Surrogate-model predictions

According to ML-r²SCAN+rVV10, I4/mcm CuAl2(110) on P63/mmc Hf(0001) has a work per unit area to separate the interface into two free surfaces of 3.5 J/m². According to ML-r²SCAN+rVV10, KCl (110) (Fm3̄m) with a SrRuO₃ (100) (Pnma) overlayer (remark: this method failed a lab check: work of separation) has a work per unit area to separate the interface into two free surfaces of 0.5 J/m². According to ML-r²SCAN+rVV10, ScNiBi (110) (F4̄3m) with a Nb₂Se₃ (101̄) (P2₁/m) overlayer (remark: this method failed a lab check: work of separation) has a work per unit area to separate the interface into two free surfaces of 0.9 J/m². According to ML-r²SCAN+rVV10, GaGeTe (0001) (R3̄m) with a SrSiO₃ (111̄) (C2/c) overlayer has a work per unit area to separate the interface into two free surfaces of 0.3 J/m².